Properties predicted by machine learning for materials that may not exist:

crystal & symmetry & system & method & ΔE_CO* (RPBE) [eV] \\
\hline
Ni21Yb2B6 & Fm-3m & (110) surface plane & ML-RPBE & -1.9 \\